Estimates from a network trained on simulations for materials that may not exist (not first-principles results).

ML-HSE06 run on Mn3MgTe4 (space group P-4m2) finished: predicted bandgap = 2.9 eV
ML-HSE06 run on Ti3Co3Si2O16 (space group Cm) finished: predicted bandgap = 2.0 eV
ML-HSE06 run on HfCr2Li3Se6 (space group C2/m) finished: predicted bandgap = 0.0 eV
ML-HSE06 run on BiFr5H2 (space group Cmmm) finished: predicted bandgap = 0.6 eV
ML-HSE06 run on AuGeP (space group P2_1/c) finished: predicted bandgap = 0.6 eV
ML-HSE06 run on CI5BN2Zn (space group Pnma) finished: predicted bandgap = 3.5 eV
ML-HSE06 run on Zn8B12O25 (space group Cm) finished: predicted bandgap = 4.8 eV
ML-HSE06 run on SnIn2Te4 (space group P-42m) finished: predicted bandgap = 0.5 eV
ML-HSE06 run on AlZnBO4 (space group P4_2/mmc) finished: predicted bandgap = 5.4 eV
ML-HSE06 run on SnHfScBa3O8F (space group P4mm) finished: predicted bandgap = 4.6 eV
ML-HSE06 run on EuAcIn3 (space group P3m1) finished: predicted bandgap = 0.0 eV
ML-GW (G0W0 from r2SCAN) run on PbZnLi2S4 (space group Pc) finished: predicted bandgap = 2.7 eV